Rough figures, taken from calculations and perturbed at random

{"formula": "sinoite (Si2N2O)", "case": "Al_Si-C_N complex", "xc": "approximate HSE06", "equilibrium binding energy at the conduction band's bottom [eV]": -1.29}
{"formula": "corundum (Al2O3)", "case": "La_Al-H_i complex", "xc": "approximate HSE06", "remark": "the host may rearrange around La_Al–H_i(+3)", "binding energy of the +3 complex [eV]": -0.44}
{"formula": "monoclinic HfO2", "case": "complex of tin at a hafnium site and a Ti_Hf substitution", "xc": "approximate HSE06", "binding energy (positive if they attract) (Fermi level at mid-gap) [eV]": 0.3}
{"formula": "Hf0.5Zr0.5O2 in hafnia's polar orthorhombic form, with Hf and Zr in alternate (001) planes", "case": "interstitially diffusing B carrying total charge +3", "xc": "approximate HSE06", "migration barrier (along [1 0 0]) [eV]": 0.77}
{"formula": "wurtzite GaN", "case": "Ga monovacancy and the P-on-N substitution on neighbouring sites", "xc": "approximate HSE06", "remark": "P_N–v_Ga can rearrange into a lower defect", "binding energy for P_N(0) + v_Ga(-3) → P_N–v_Ga(-3) [eV]": 1.17}
{"formula": "Sc2O3", "sg": "Ia-3", "case": "interstitial Ru atom in the +2 charge state, bixbyite", "xc": "approximate r2SCAN", "remark": "At the highest saddle the closed shell isn't the lowest electronic state; If the spin changes on the way, to 2 unpaired electrons, the barrier in r2SCAN could be as low as 3.01 eV; If the spin changes on the way, to 2 unpaired electrons, the barrier in HSE06 could be as low as 3.08 eV", "migration enthalpy (in all three dimensions) [eV]": 3.56}
{"formula": "Pt", "sg": "Fm-3m", "case": "Pt-site Ge with an adjacent Pt vacancy, fcc", "xc": "approximate r2SCAN", "activation energy for migration (in all three dimensions) [eV]": 0.28}
{"formula": "ZrO2", "sg": "P42/nmc", "case": "Cu(i) in the +2 charge state, tetragonal, unpaired electrons: 1", "xc": "approximate r2SCAN", "remark": "r2SCAN's barrier changed by +0.36 eV from the smaller supercell to the larger, so it may not be converged in the cell's size; With this defect the whole of the smaller supercell can distort from the tetragonal structure, and fall in r2SCAN by 0.7 eV; The lowest form's or the saddle's largest moves, in the smaller cell and then in HSE06, add up to over 0.8 Å, so HSE06's value is less sure", "hopping barrier for long-range diffusion (in all three dimensions) [eV]": 2.35}
{"formula": "β-Ga2O3", "case": "substitutional Fe on the Ga site adjacent to an interstitial Li atom", "xc": "approximate HSE06", "pair binding energy for a Fermi level at the conduction band's bottom [eV]": 0.79}
{"formula": "4H-SiC", "case": "nearest-neighbour pair of N on the C sublattice and interstitial N", "xc": "approximate HSE06", "remark": "N_i can rearrange into a lower defect", "binding energy evaluated at the valence band's top [eV]": -0.04}
{"formula": "SrTiO3", "case": "+5 state of Sb in interstitial configuration, tetragonal", "xc": "approximate HSE06", "rate-limiting migration barrier (in all three dimensions) [eV]": 3.85}
{"formula": "zinc-blende ZnSe", "case": "nearest-neighbour pair of the V_Se defect and Cl on the Se sublattice", "xc": "approximate HSE06", "remark": "the host may rearrange around Cl_Se–v_Se(+1); the host may rearrange around Cl_Se–v_Se(-1)", "+1/-1 level relative to the VBM [eV]": 2.13}
{"formula": "hexagonal La2O3", "case": "N at an O site paired with Y in place of one La atom", "xc": "approximate HSE06", "complex binding energy for total charge 0 [eV]": 0.2}
{"formula": "h-BN", "sg": "P63/mmc", "case": "beryllium at a boron site", "xc": "approximate HSE06", "transition level below conduction band (0/-1) [eV]": 5.05}
{"formula": "quartz (SiO2)", "sg": "P3221", "case": "C on Si's site next to Hf on Si's site", "xc": "approximate HSE06", "remark": "C_Si–Hf_Si(-2) can rearrange into a lower defect; C_Si–Hf_Si(-2) has rearranged away from the named sites; the host may rearrange around C_Si–Hf_Si(-2); C_Si–Hf_Si can rearrange into a lower defect", "0/-2 thermodynamic level below the CBM [eV]": 0.94}
{"formula": "hafnon, HfSiO4", "case": "diffusing Fe interstitials [+3], unpaired electrons: 5", "xc": "approximate HSE06", "diffusion barrier (along [0 0 1]) [eV]": 0.5}
{"formula": "MgO", "sg": "Fm-3m", "case": "1NN complex of F occupying one O site with one N atom in place of a host O atom", "xc": "approximate HSE06", "remark": "F_O–N_O(+4) may not be converged; N_O(+4) may not be converged", "binding energy (positive if they attract) (Fermi level at the valence band's top) [eV]": -1.09}
{"formula": "diamond cubic Si", "sg": "Fd-3m", "case": "Ge on Si's site next to interstitial C", "xc": "approximate HSE06", "+1/0 thermodynamic level (from VBM) [eV]": 0.41}
{"formula": "zinc-blende CdTe", "sg": "F-43m", "case": "substitutional P on the Te site with a single Cl atom replacing Te as its nearest neighbour", "xc": "approximate HSE06", "neutral complex dissociation energy [eV]": 1.83}
{"formula": "InGaZnO4", "sg": "P2/m", "case": "nearest-neighbour configuration of a single Li atom replacing Zn and substitutional Si on the Ga site, an ordered alloy", "xc": "approximate HSE06", "binding energy of the 0 complex [eV]": 0.71}
{"formula": "β-Si3N4", "case": "silicon substituting for nitrogen beside germanium at a silicon site", "xc": "approximate HSE06", "remark": "Ge_Si–Si_N can rearrange into a lower defect", "binding energy associated with Ge_Si(0) + Si_N(+2) + h⁺ → Ge_Si–Si_N(+3) [eV]": 2.7}
{"formula": "tetragonal rutile SnO2", "case": "V_O vacancy beside an In atom occupying a Sn site", "xc": "approximate HSE06", "binding energy of the neutral pair [eV]": 2.85}
{"formula": "wurtzite AlN", "sg": "P63mc", "case": "Ga_Al-Li_Al complex", "xc": "approximate HSE06", "pair binding energy at total charge +1 [eV]": -0.46}
{"formula": "C", "sg": "Fd-3m", "case": "complex of the C_i defect and Ge at a site normally held by C at nearest-neighbour separation", "xc": "approximate HSE06", "transition level for +1/0 relative to the VBM [eV]": 0.49}
{"formula": "zinc-blende SiGe", "case": "As on Si's site next to interstitial F, an ordered alloy", "xc": "approximate HSE06", "remark": "F_i can rearrange into a lower defect", "association energy for As_Si(+1) + F_i(-1) → As_Si–F_i(0) [eV]": 0.7}
{"formula": "zinc-blende GaSb", "sg": "F-43m", "case": "nearest-neighbor pair of substitutional beryllium on the gallium sublattice and substitutional beryllium on the gallium sublattice", "xc": "approximate HSE06", "energy released by the reaction Be_Ga(-1) + Be_Ga(-1) → Be_Ga–Be_Ga(-2) [eV]": -0.24}
{"formula": "LiTaO3", "sg": "R3c", "case": "interstitial Na diffusion, rhombohedral, charge +1", "xc": "approximate r2SCAN", "migration barrier (in all three dimensions) [eV]": 2.32}
{"formula": "fluorite-type NiSi2", "case": "Zn_Ni with a neighbouring V_Ni", "xc": "approximate r2SCAN", "remark": "In r2SCAN the search met a form with two or more host atoms on other elements' sites, 3.2 eV under the path's top", "energy barrier for diffusion (excluding formation) (in all three dimensions) [eV]": 3.36}
{"formula": "bixbyite Y2O3", "case": "Ca_Y-Si_Y complex", "xc": "approximate HSE06", "binding energy of the complex formed via Ca_Y(-1) + Si_Y(+1) → Ca_Y–Si_Y(0) [eV]": 0.38}